ZnAgMg₂ (#63) by ML-r²SCAN → shear modulus of elasticity 30.3 GPa
Ru₄Na₉ (#12) by ML-r²SCAN → E_f 0.22 eV per atom
CaLaNi2Te2 (P-3m1) by ML-r²SCAN → plasma energy 2.66 eV
AlGaAs₂/B₀.₆Ti₀.₄O₁.₇ interface by ML-r2SCAN with hybrid band edges (remark: a learned potential made the glass; this method failed a lab check) → CBO (B₀.₆Ti₀.₄O₁.₇ relative to AlGaAs₂) 0.51 eV
CrYLaO₆ (#2), (11̄0)-oriented surface by ML-r²SCAN → E_vac − E_VBM 6.70 eV
Tl6W2TeO18 (P42/mnm) by ML-HSE → estimated band-gap energy 1.53 eV
Au₈Ga₂Zn₆ScZr₄ (#139) by ML-r²SCAN → plasma energy 3.95 eV
Y₂K₂TeS₆ (#12) by ML-r²SCAN → ion-clamped dielectric constant 5.42
GaMn₂Li (#123) by ML-r²SCAN → E_f -0.15 eV per atom
Al₄La₃Sr₉ (#147) by ML-r²SCAN → plasma energy 1.21 eV
Al₁₂NiLa₄ (#229), Ni diffusion via vacancies, path: the easiest by ML-r2SCAN on a learned potential's paths → activation barrier for hopping 2.77 eV
junction between GaAs₁₋ₓSbₓ (x = 0.375) and Hg₀.₆₈₇₅Cd₀.₃₁₂₅S₀.₆₈₇₅Te₀.₃₁₂₅, pseudomorphic on InP(001) by ML-HSE06 + spin-orbit coupling (remark: this method failed a lab check) → valence-band edge of GaAs₀.₆₂₅Sb₀.₃₇₅ above that of Hg₀.₆₈₇₅Cd₀.₃₁₂₅S₀.₆₈₇₅Te₀.₃₁₂₅ 0.43 eV